Values estimated by a neural network for real and hypothetical materials (not first-principles results):

Calculations on the Au(111)–CaZrO3(001) (orthorhombic perovskite structure) interface with ML-r2SCAN+rVV10 with HSE06 band edges yield an electron barrier of 2.66 eV.

Calculations on a neutral Li monovacancy (V_{Li}) in In2FeLiS4 (I-4) (Li-rich) with ML-r2SCAN yield a defect formation energy of 2.55 eV.

Calculations on Al0.8Hf0.2O1.12N0.32 glass with ML-r2SCAN+rVV10 (remark: a learned potential made the glass) yield a formation energy of -2.86 eV/atom.

With ML-r2SCAN, we obtain for Ga3ZnZr (I4mm) a bulk modulus of 102 GPa.